Learned estimates of DFT results for materials that may not exist (not calculations)

Calculations on C8H3NOS2 (No. 14) with ML-DFT (r2SCAN) (remark: without LO-TO splitting) yield a maximum zone-center phonon frequency (no LO-TO splitting) of 2938 1/cm.

Calculations on germanium ditelluride (GeTe2) (No. 72) with ML-r2SCAN+rVV10 (remark: without LO-TO splitting) yield a maximum zone-center phonon frequency (no LO-TO splitting) of 252 1/cm.

With ML-HSEsol, we obtain for Hf2MgSnS6 (No. 31) (remark: without LO-TO splitting) a maximum zone-center phonon frequency (no LO-TO splitting) of 383 1/cm.

Calculations on diantimony pentaselenide (Sb2Se5) (No. 18) with ML-r2SCANh (remark: without LO-TO splitting) yield a maximum zone-center phonon frequency (no LO-TO splitting) of 265 1/cm.

With ML-r2SCAN+U, we obtain for VSi2O2N3 (Cmcm) (remark: without LO-TO splitting) a maximum zone-center phonon frequency (no LO-TO splitting) of 1096 1/cm.

Calculations on LiBiO3 (R-3) with ML-DFT (r2SCAN) (remark: without LO-TO splitting) yield a maximum zone-center phonon frequency (no LO-TO splitting) of 584 1/cm.

Calculations on YNiSbO5 (C2/c) with ML-r2SCAN+U (remark: without LO-TO splitting) yield a maximum zone-center phonon frequency (no LO-TO splitting) of 759 1/cm.

Calculations on FeLaSrO4 (No. 129) with ML-r2SCAN+U (remark: without LO-TO splitting) yield a maximum zone-center phonon frequency (no LO-TO splitting) of 682 1/cm.

Calculations on In2AgF5 (C2/c) with ML-r2SCAN+rVV10 (remark: without LO-TO splitting) yield a maximum zone-center phonon frequency (no LO-TO splitting) of 475 1/cm.

With ML-r2SCAN+rVV10, we obtain for NbAgKCsS4 (No. 43) (remark: without LO-TO splitting) a maximum zone-center phonon frequency (no LO-TO splitting) of 440 1/cm.

With ML-DFT (r2SCAN), we obtain for Ta5TmB12 (No. 47) (remark: without LO-TO splitting) a maximum zone-center phonon frequency (no LO-TO splitting) of 872 1/cm.

With ML-r2SCAN+U, we obtain for VNaRb2OF5 (No. 107) (remark: without LO-TO splitting) a maximum zone-center phonon frequency (no LO-TO splitting) of 844 1/cm.

Calculations on Sr2Sb2Te5 (No. 164) with ML-r2SCAN+rVV10 (remark: without LO-TO splitting) yield a maximum zone-center phonon frequency (no LO-TO splitting) of 171 1/cm.

Calculations on C5H10N2O2 (No. 14) with ML-DFT (r2SCAN) (remark: without LO-TO splitting) yield a maximum zone-center phonon frequency (no LO-TO splitting) of 3300 1/cm.

With ML-r2SCANh, we obtain for ZnMg3Si3As6S (No. 146) (remark: without LO-TO splitting) a maximum zone-center phonon frequency (no LO-TO splitting) of 421 1/cm.

Calculations on NiMnF8 (Pmmn) with ML-DFT (r2SCAN) (remark: without LO-TO splitting) yield a maximum zone-center phonon frequency (no LO-TO splitting) of 760 1/cm.

Calculations on Rh2FeS4 (Fd-3m) with ML-DFT (r2SCAN) (remark: without LO-TO splitting) yield a maximum zone-center phonon frequency (no LO-TO splitting) of 370 1/cm.

With ML-DFT (r2SCAN), we obtain for FeCuPO4 (No. 148) (remark: without LO-TO splitting) a maximum zone-center phonon frequency (no LO-TO splitting) of 1079 1/cm.

Calculations on AgNaSiF6 (No. 19) with ML-r2SCAN0 (remark: without LO-TO splitting) yield a maximum zone-center phonon frequency (no LO-TO splitting) of 801 1/cm.

With ML-r2SCAN+rVV10, we obtain for Ho2OCl3 (No. 12) (remark: without LO-TO splitting) a maximum zone-center phonon frequency (no LO-TO splitting) of 498 1/cm.

With ML-r2SCAN+U, we obtain for MoNbSr2O6 (No. 15) (remark: without LO-TO splitting) a maximum zone-center phonon frequency (no LO-TO splitting) of 801 1/cm.

With ML-r2SCAN+U, we obtain for FeV3O6 (No. 146) (remark: without LO-TO splitting) a maximum zone-center phonon frequency (no LO-TO splitting) of 650 1/cm.

Calculations on Rh6Pt2NpKO15 (No. 43) with ML-DFT (r2SCAN) (remark: without LO-TO splitting) yield a maximum zone-center phonon frequency (no LO-TO splitting) of 660 1/cm.

Calculations on samarium orthoarsenate (SmAsO4) (No. 181) with ML-DFT (r2SCAN) (remark: without LO-TO splitting) yield a maximum zone-center phonon frequency (no LO-TO splitting) of 918 1/cm.

Calculations on SnInAu2ScTh (No. 148) with ML-DFT (r2SCAN) (remark: without LO-TO splitting) yield a maximum zone-center phonon frequency (no LO-TO splitting) of 185 1/cm.

With ML-DFT (r2SCAN), we obtain for Bi3YO6 (No. 68) (remark: without LO-TO splitting) a maximum zone-center phonon frequency (no LO-TO splitting) of 601 1/cm.

With ML-r2SCAN+rVV10, we obtain for C6H5AsN2S2 (P21/c) (remark: without LO-TO splitting) a maximum zone-center phonon frequency (no LO-TO splitting) of 3322 1/cm.

With ML-r2SCAN+U, we obtain for NiNa7F12 (No. 83) (remark: without LO-TO splitting) a maximum zone-center phonon frequency (no LO-TO splitting) of 563 1/cm.

Calculations on AlNb2O10 (No. 2) with ML-r2SCAN+rVV10 (remark: without LO-TO splitting) yield a maximum zone-center phonon frequency (no LO-TO splitting) of 1388 1/cm.

Calculations on Ba2RbIO6 (No. 148) with ML-r2SCANh (remark: without LO-TO splitting) yield a maximum zone-center phonon frequency (no LO-TO splitting) of 725 1/cm.

With ML-DFT (r2SCAN), we obtain for Zr4BaSe8 (No. 166) (remark: without LO-TO splitting) a maximum zone-center phonon frequency (no LO-TO splitting) of 249 1/cm.

With ML-r2SCAN+rVV10, we obtain for Er6NiI10 (P-1) (remark: without LO-TO splitting) a maximum zone-center phonon frequency (no LO-TO splitting) of 212 1/cm.